Machine-learning estimates, not calculations

When Mg on Mo's site next to Ta on Mo's site in 2H-MoS2 (P63/mmc) is calculated with estimated HSE06 (remark: shallow levels aren't counted), the 0/-1 transition level relative to the CBM (downward) is 1.3 eV.
When the nearest-neighbour configuration of the Re-on-Hf substitution and N on the O sublattice in monoclinic HfO2 (P21/c) is calculated with ML-estimated HSE06 (remark: shallow levels aren't counted), the transition level below conduction band (+7/+6) is 5.1 eV.
We ran surrogate HSE06 on a nearest-neighbor pair of a H_i interstitial and a Ti atom occupying a C site in diamond (remark: shallow levels aren't counted) and found that its depth of the +1/0 level below the CBM is 2.84 eV.
We ran ML-HSE06 on Ga substituting for Sr next to W substituting for Ti in tetragonal SrTiO3 (remark: shallow levels aren't counted) and found that its transition level below conduction band (+2/+1) is 0.28 eV.
We ran ML-estimated HSE06 on a nearest-neighbor pair of interstitial H and a Si_Sn substitution in tetragonal rutile SnO2 (remark: shallow levels aren't counted) and found that its ε(+2/+1) measured down from the conduction band edge is 2.83 eV.
When Fe on B's site next to interstitial Fe in h-BN (P63/mmc) is calculated with surrogate HSE06 (remark: shallow levels aren't counted), the distance of the +2/+1 level below the conduction band is 5.4 eV.
We ran estimated HSE06 on a Ni_i interstitial beside gallium substituting for cerium in fluorite CeO2 (remark: shallow levels aren't counted) and found that its -1/-2 transition level relative to the CBM (downward) is 0.07 eV.
We ran ML-estimated HSE06 on O on Si's site next to Te on Si's site in diamond cubic Si (remark: shallow levels aren't counted) and found that its energy of the +2/+1 transition below the conduction band bottom is 0.8 eV.
We ran surrogate HSE06 on the 1NN complex of Mo at a site normally held by Zr with substitutional Sr on the Zr site in monoclinic ZrO2 (remark: shallow levels aren't counted) and found that its transition level below conduction band (+2/0) is 4.35 eV.
We ran ML-predicted HSE06 on the As_Si-Sr_C complex in 3C-SiC (F-43m) (remark: shallow levels aren't counted) and found that its E_C − ε(+2/+1) is 1.7 eV.
We ran estimated HSE06 on the C_Al-Cd_Al pair in alpha-Al2O3 (R-3c) (remark: shallow levels aren't counted) and found that its -2/-3 thermodynamic level below the CBM is 1.8 eV.
When Mo on Ga's site next to Si on Ga's site in wurtzite GaN is calculated with surrogate HSE06 (remark: shallow levels aren't counted), the E_C − ε(+1/0) is 0.04 eV.